Estimated by a model fitted to DFT

When TbHg (100) with an Au (111) overlayer is calculated with estimated r²SCAN+rVV10, the work of separation is 3.19 J/m².
When t-ZrO2 (100) with a SrO (100) overlayer is calculated with estimated r²SCAN+rVV10, the work of separation is 1.87 J/m².
We ran estimated r²SCAN+rVV10 on PbSe (111) with a Cs2SnCl6 (100) overlayer and found that its work of separation is 0.29 J/m².
When LiRhO2 (0001) with a RuAs2 (001) overlayer is calculated with estimated r²SCAN+rVV10, the work of separation is 1.03 J/m².
When TiSi2 (001) [Fddd] with a SrPd2 (111) overlayer is calculated with estimated r²SCAN+rVV10, the work of separation is 2.31 J/m².
We ran estimated r²SCAN+rVV10 on Pmmn Cu3Al(001) on P42/mbc SeO2(100) (remark: this method failed a lab check: work of separation) and found that its work of separation is 0.83 J/m².
We ran estimated r²SCAN+rVV10 on P63/mmc Lu(10-11) on I4/mcm Hf2Ge(101) and found that its work of separation is 2.97 J/m².
When CuGaO2 (01-12) with a HoMg (100) overlayer is calculated with estimated r²SCAN+rVV10 (remark: this method failed a lab check: work of separation), the work of separation is 2.67 J/m².